A fitted model's guesses for real and hypothetical materials.

When a-Si0.67Ti0.33O0.8N0.8 is calculated with ML-r2SCAN+rVV10 (remark: a learned potential made the glass), the Young's modulus of elasticity is 147 GPa.
When F-43m GaSb(110) on Fm-3m MgO(100), fit 2 is calculated with ML-r2SCAN+rVV10 (remark: this method failed a lab check), the work of separation is 0.28 J/m^2.